Rough figures, taken from calculations and perturbed at random.

Approximate r²SCAN E_m (3D, upper bound) for vacancy-mediated Mg diffusion on the Zr sublattice in monoclinic ZrO₂ (net charge -6) (remark: The guest and the vacancy have formal charges of one sign, so they may repel, and be kept together only by the definition): 3.31 eV.
In this work, the (0/1+) donor level above the valence band for Pt on Si's site next to Se on Si's site in diamond cubic Si (Fd-3m) at the approximate HSE level is about 0.11 eV.
Method: approximate HSE; property: migration energy along [0 1 0]; structure: migration of the Ga interstitial in θ-Al₂O₃ (triply positive); value: 0.77 eV.
With approximate HSE, the maximum saddle-point energy of jumps in which the solute moves for vacancy-mediated F diffusion on the O sublattice in corundum Al₂O₃ (triply positive) (remark: The guest and the vacancy have formal charges of one sign, so they may repel, and be kept together only by the definition) is 1.69 eV.
With approximate HSE, the (1-/0) acceptor level above the valence band for interstitial H next to Mo-site W in 2H-MoS₂ (P6₃/mmc, #194) is about 1.1 eV.
Checked the approximate r2SCAN+rVV10 with HSE06 band edges conduction band discontinuity ΔE_c (positive if higher in RbLaS₂) for rhombohedral RbLaS₂ (0001) on trigonal Si₃N₄ (101̄0) and got -3.21 eV.
For an O interstitial next to an O interstitial in β-Ga₂O₃ (C2/m, #12) (remark: O_i–O_i(-4) may not be converged), approximate r²SCAN gives the (4-/2-) transition level above the valence band as 3.0 eV.
The table lists the approximate r2SCAN+rVV10 unrelaxed separation energy per unit area for monolayer Bi2Se3 on Ru(11-20) (remark: the sheet didn't stay whole) as about 5.13 J/m2.
The entry for Ga-site Si next to O-site C in beta-Ga₂O₃ records the approximate HSE association energy (neutral pair from neutral constituents, energy cost of separating the pair) as about 1.07 eV.
Our approximate HSE estimate of the association energy (Fermi energy at the valence band edge, energy cost of separating the pair) for Si-site Hf next to Si-site Ga in α-quartz SiO₂ (P3₂21, #154) (remark: Ga_Si–Hf_Si(+1) has rearranged away from the named sites; the host may rearrange around Ga_Si–Hf_Si(+1)) is 0.29 eV.
The approximate r2SCAN (VASP, relaxed) prediction for the E_seg relative to the bulk of substitutional Ga on Si site 1 of plane 5, with 4 Si nearest neighbors, in sample 7 of an amorphous Ti₀.₅₀Si₀.₅₀ contact to Si is -0.13 eV.
If approximate r2SCAN+rVV10 is used for Pm-3m SmRh(110) on Pm-3m SrTl(110), the resulting W_sep is 1.74 J/m2.
Approximate HSE | an interstitial hydrogen impurity at the film-substrate interface of Si₀.₇₅Ge₀.₂₅ on Si(001) (areal density 1.69 × 10¹⁴ cm⁻²) (remark: the alloy is an ordered stand-in) | E(impurity in Si₀.₇₅Ge₀.₂₅) − E(impurity in Si) | 0.14 eV
